Surrogate-model predictions

According to estimated r2SCAN+rVV10, K(110) on TiSi2(111) (C54 structure) (remark: this method has passed no lab check, and failed one on pairs that react) has an interfacial cleavage energy of 1 J/m2.
At the estimated r2SCAN+rVV10 level, cubic ZrIr₃(111)/cubic BaNbO₃(100) shows a work of separation (WoS) of 2.7 J/m2.
At the estimated r2SCAN+rVV10 level, cubic CdS(110)/rhombohedral Al₂O₃(0001) shows a work of separation (WoS) of 1 J/m2.
At the estimated r2SCAN+rVV10 level, fcc Pt(111)/trigonal CaMg₂Bi₂(10-11) (remark: this method failed a lab check: work of separation) shows a work of separation (WoS) of 2.1 J/m2.
According to estimated r2SCAN+rVV10, perovskite YScO₃(001)/orthorhombic BaTiO₃(010) has a work of separation (WoS) of 2.8 J/m2.
According to estimated r2SCAN+rVV10, cubic LaSn₃(111)/CaCu5-type YCo₅(0001) has a work of separation (WoS) of 2.9 J/m2.
At the estimated r2SCAN+rVV10 level, tetragonal Mo₅Si₃(101)/rhombohedral ZnPtF₆(01-12) (remark: this method failed a lab check: work of separation) shows a work of separation (WoS) of 3.1 J/m2.
At the estimated r2SCAN+rVV10 level, Pm-3m YAg(111) on Pnma ZrGe(010) shows a work of separation (WoS) of 2.3 J/m2.
According to estimated r2SCAN+rVV10, α-Ga(100)/cubic Li₂Te(111) (remark: this method failed a lab check: work of separation) has a work of separation (WoS) of 0.5 J/m2.
According to estimated r2SCAN+rVV10, F-43m ZnS(110) on I4/mmm Ba2ZrO4(001) has a work of separation (WoS) of 0.5 J/m2.
At the estimated r2SCAN+rVV10 level, L12 Ni₃Si(110)/trigonal ZrTe₂(0001) shows a work of separation (WoS) of 1.8 J/m2.
According to estimated r2SCAN+rVV10, Re(0001) on NbB(111) (CrB structure) (remark: this method has passed no lab check, and failed one on pairs that react) has an interfacial cleavage energy of 5.1 J/m2.